About these data: all values are estimated by a machine-learned model of the named method and are neither calculated nor measured. Some random noise has been added.

For the relaxed interfacial work of separation for a layer of Cu3Au(111) on a substrate of IrO2(110) (rutile structure) with 5.8 atoms of S per square nanometre sandwiched between them (remark: this method has passed no lab check, and failed one on pairs that react), the surrogate r2SCAN+rVV10 value is about 0.9 J/m².
With the surrogate r2SCAN functional, the interfacial work of separation (both surfaces relaxed, impurity retained by the one that binds it more strongly) for the In(101)/N-ended Ta2N(-12-11) (ε-Fe2N structure) interface with B at a dose of 5.9e14 cm^-2 (remark: not checked against measurements) works out to about 1.1 J/m2.
Going by surrogate r2SCAN, the work of adhesion (energy per area to part the interface into relaxed surfaces, leaving the impurity where the energy is lower) for Sn(100) on rock salt-type VC(110) with 4.1 atoms of B per square nanometre trapped beneath the film (remark: not checked against measurements) should be about 0.6 J/m².
With exchange and correlation described by surrogate r2SCAN, the relaxed adhesion energy (work per area to split the interface, minimized over which surface keeps the impurity) for Ta(110) in contact with N-ended ε-Fe2N-type Ta2N(11-21) across an interface containing a sheet density of 1.2e15 N atoms per cm² (remark: not checked against measurements) is about 2.16 J/m2.
Density functional theory with surrogate r2SCAN puts the relaxed separation energy per unit area for the Pt(001)/α-cristobalite-type SiO2(111) junction incorporating C at 3/4 monolayer coverage (remark: not checked against measurements) at 0.2 J/m2.
In the case of Ag(111) on rhenium diboride-type ReB2(11-20) with 4.7 atoms of C per square nanometre between them (remark: not checked against measurements), the work of separation (relaxed separated slabs minus the joined interface, per unit area, with the impurity on its preferred side) from surrogate r2SCAN is 1.5 J/m².
Result for Au(111) on NbN(001) (rock salt structure) with P at 11.3 atoms per nm² between them (remark: this method has passed no lab check, and failed one on pairs that react), surrogate r2SCAN+rVV10 level, relaxed film-substrate work of separation: about 1.4 J/m².
We consider Hf(0001) bonded to Pd2Si(11-21) (Fe2P structure) with Ti at an areal density of 2.8 nm^-2 in between (remark: not checked against measurements), for which the surrogate r2SCAN interfacial work of separation is 3.3 J/m².
Question: For the Sb(0001)/TiSi2(111) (C54 structure) interface with an amount of H equivalent to 0.57 ML (remark: this method has passed no lab check, and failed one on pairs that react), what is the work of adhesion (energy per area to part the interface into relaxed surfaces, leaving the impurity where the energy is lower) in surrogate r2SCAN+rVV10? Answer: about 0.7 J/m2.
The short answer is that the surrogate r2SCAN work of separation for an overlayer of Cu(111) on CrB-type VB(101) with Cl at an areal density of 13.3 nm^-2 at the buried interface (remark: not checked against measurements) is 1.51 J/m².
The table lists the surrogate r2SCAN relaxed work of separation (cost per unit area of detaching the film, with the impurity on the more favourable face) for a layer of Bi(0001) on a substrate of zircon-type YVO4(100) with C at a dose of 9.0e14 cm^-2 sandwiched between them (remark: not checked against measurements) as about 0.1 J/m².
Property: work of separation; system: TiN(001) on FeSi-type CoSi(001) with O at 13.1 atoms per nm² where the two meet (remark: not checked against measurements); surrogate r2SCAN value: about 1.9 J/m².
For an interface holding 10.5 Cl atoms per square nanometre between Ag(001) and Ta-ended Ta2B(001) (CuAl2 structure) (remark: not checked against measurements), we find the surrogate r2SCAN relaxed film-substrate work of separation to be 0.1 J/m2.
With the surrogate r2SCAN functional, the relaxed work of adhesion for Nb(110)/Zr-ended CaZrO3(010) (orthorhombic perovskite structure) with B at an areal density of 10.1 nm^-2 between film and substrate (remark: not checked against measurements) works out to 1.4 J/m2.
As for the interface between Pd(111) and MoB(112) (α-MoB structure) containing Si at an areal density of 5.2 nm^-2 (remark: not checked against measurements), the film-substrate work of separation (including relaxation, with the impurity remaining on the surface where it is more stable) with surrogate r2SCAN comes out at about 2.51 J/m².
